Task: estimate the ML-r²SCAN result for YIr2Al5 (Immm).
Answer: minimum plasma frequency 4.25 eV